Surrogate-model predictions

Compound	Symmetry	System	Functional	Remark	Result
3C-SiC	-	first-neighbour pair formed by a single Ag atom replacing C and one N atom in an interstitial position	surrogate HSE06	shallow levels aren't counted	energy of the +2/+1 transition above the valence band top 0.35 eV
theta-Al2O3	-	As on the O sublattice directly beside Zr at a site normally held by Al	ML-predicted HSE06	shallow levels aren't counted	transition level above valence band (+3/+2) 0.75 eV
wurtzite GaN	-	nearest-neighbor pair of interstitial nitrogen and the gallium vacancy	ML-HSE06	shallow levels aren't counted	ε(-1/-2) − E_V 2.63 eV
rhombohedral LaAlO3	-	first-neighbour pair formed by Ca occupying one La site and Ag substituting for La	ML-predicted HSE06	shallow levels aren't counted	-1/-2 ionization level above the VBM 0.96 eV
2H-WS2	-	nearest-neighbour pair of the B_W substitutional defect and one Cu atom in an interstitial position	ML-HSE06	shallow levels aren't counted	position of the -1/-2 level above the VBM 0.58 eV
HfSiO4	I41/amd	Sb on Si's site next to Y on Hf's site	ML-HSE06	shallow levels aren't counted	(0/-2) level measured from the valence band maximum 5.01 eV
diamond	-	vacancy left by a missing C atom as a nearest neighbour of one Ga atom in place of a host C atom	ML-estimated HSE06	shallow levels aren't counted	0/-1 level, VBM-referenced 1.46 eV
zinc-blende GaAs	-	W_Ga substitutional defect next to a single Cl interstitial	surrogate HSE06	shallow levels aren't counted	transition level above valence band (+1/0) 0.64 eV
MgO	Fm-3m	complex of Lu at a Mg site and Ti on the Mg site	ML-estimated HSE06	shallow levels aren't counted	+2/+1 level, VBM-referenced 4.36 eV
monoclinic ZrO2	P21/c	Ca on Zr's site next to W on Zr's site	ML-HSE06	shallow levels aren't counted	+3/+2 ionization level above the VBM 0.21 eV
crystalline InGaZnO4, with Ga and Zn ordered in rows	-	complex of an Al atom occupying an In site and a Cr atom at an interstitial site	ML-HSE06	shallow levels aren't counted	transition level above valence band (+3/+2) 1.34 eV
wurtzite ZnO	P63mc	nearest-neighbour pair of N on the O sublattice and Re substituting for Zn	estimated HSE06	shallow levels aren't counted	transition level for +2/+1 relative to the VBM 1.68 eV
diamond cubic Si	Fd-3m	F at an interstitial site directly beside interstitial Li	surrogate HSE06	shallow levels aren't counted	+2/0 level relative to the VBM 0.29 eV
wurtzite AlN	-	Ni_i-O_i complex	ML-predicted HSE06	shallow levels aren't counted	+1/0 charge-state transition energy above the VBM 2.18 eV
polar orthorhombic HfO2	-	nearest-neighbor pair of an extra, interstitial F atom and an extra, interstitial Cu atom	ML-estimated HSE06	shallow levels aren't counted	transition level for +3/+2 relative to the VBM 0.36 eV
litharge-type SnO	-	substitutional As on the Sn sublattice next to interstitial Co	ML-HSE06	shallow levels aren't counted	thermodynamic +1/0 level above the valence band 0.5 eV
anatase TiO2	-	substitutional F on the O site adjacent to a single As atom replacing O	estimated HSE06	shallow levels aren't counted	transition level for +2/0 relative to the VBM 2.37 eV
HfZrO4	Pc	Sc at a Hf site beside a P_O substitution, an ordered alloy	ML-predicted HSE06	shallow levels aren't counted	transition level above valence band (0/-2) 2.94 eV
β-Ga2O3	-	Ca on the Ga sublattice adjacent to the Mg_Ga substitutional defect	ML-estimated HSE06	shallow levels aren't counted	thermodynamic 0/-1 level above the valence band 1.1 eV
cubic In2O3	-	substitutional Ca on the In site and substitutional Zn on the In site side by side	ML-estimated HSE06	shallow levels aren't counted	(0/-1) level measured from the valence band maximum 1.35 eV
zinc-blende ZnSe	-	complex of a single F atom replacing Se and a single Zn vacancy at nearest-neighbour separation	surrogate HSE06	shallow levels aren't counted	energy of the 0/-1 transition above the valence band top 0.37 eV
quartz-type GeO2	-	B on Ge's site next to interstitial K	ML-predicted HSE06	shallow levels aren't counted	+1/0 charge-state transition energy above the VBM 1.13 eV
alpha-quartz SiO2	P3221	Cu_i-Si_i pair	estimated HSE06	shallow levels aren't counted	+1/0 level, VBM-referenced 5.35 eV
β-Si3N4	P63/m	Ga on Si's site next to Sn on Si's site	ML-estimated HSE06	shallow levels aren't counted	0/-1 level relative to the VBM 0.64 eV
2H-MoS2	P63/mmc	substitutional Al on the Mo sublattice paired with a vacant S site	ML-estimated HSE06	shallow levels aren't counted	thermodynamic charge transition level (0/-1) from the valence band 0.08 eV
zinc-blende InP	-	Ga_P-Se_P complex	ML-predicted HSE06	shallow levels aren't counted	transition level above valence band (0/-1) 0.88 eV
A-type La2O3	-	one Mg atom in place of a host La atom as a nearest neighbour of one Ta atom in place of a host La atom	ML-estimated HSE06	shallow levels aren't counted	transition level above valence band (-1/-3) 5.11 eV
orthorhombic Si2N2O	-	As on N's site next to interstitial N	surrogate HSE06	shallow levels aren't counted	energy of the +2/+1 transition above the valence band top 0.52 eV
CuAu-I ordered In<sub>0.5</sub>Ga<sub>0.5</sub>As	P-4m2	complex formed by a vanadium interstitial defect and an In vacancy, an ordered alloy	ML-predicted hybrid DFT (HSE06)	shallow levels aren't counted	ε(+/0) − E<sub>v</sub> 0.34 eV
cubic Sc2O3	-	Zr at a Sc site next to an extra, interstitial Fe atom	ML-HSE06	shallow levels aren't counted	ε(+4/+3) above the valence band maximum 1.19 eV
diamond-cubic Ge	-	complex of one O atom in place of a host Ge atom and a single Sn atom replacing Ge at nearest-neighbour separation	ML-predicted HSE06	shallow levels aren't counted	ε(+1/0) above the valence band maximum 0.28 eV